Output of a DFT surrogate for real and hypothetical materials (not first-principles results).

formula  space group  method  reflectance (650 nm) [%]
TiRhPtMn  I-4m2, no. 119  ML-DFT-r2SCAN  55
Ba3AuGa3Ge2  P-62m, no. 189  ML-DFT-r2SCAN  58